A fitted model's guesses for materials that may not exist.

| crystal | space group | functional | valence-band separation Ev1 − Ev2 [eV] |
|---|---|---|---|
| Rb4Hf5O12 | P-3m1 | ML-r2SCAN | 0.02 |
| K2TlAg2Cl7 | Pmn21 | ML-r2SCAN+rVV10 | 0.01 |